{"compound": "triclinic Ba₃Ca₅Te₈", "space_group": "P1̄, triclinic", "method": "ML-r2SCAN+rVV10 shifted to the HSE06 gap", "lowest photon energy with direct absorption coefficient α_dir ≥ 10 μm⁻¹ [eV]": 3.18}
{"compound": "NaCaBr3", "space_group": "R-3", "method": "ML-r2SCAN+rVV10 shifted to the HSE06 gap", "lowest photon energy with direct absorption coefficient α_dir ≥ 10 μm⁻¹ [eV]": 6.50}
{"compound": "hexagonal K₂CaGe₂O₅(CO₃)", "space_group": "P6₃22, hexagonal", "method": "ML-r2SCAN shifted to the HSE06 gap", "lowest photon energy with direct absorption coefficient α_dir ≥ 10 μm⁻¹ [eV]": 6.94}
{"compound": "monoclinic zinc ultraphosphate", "space_group": "P2₁/c, monoclinic", "method": "ML-r2SCAN shifted to the HSE06 gap", "lowest photon energy with direct absorption coefficient α_dir ≥ 10 μm⁻¹ [eV]": 8.80}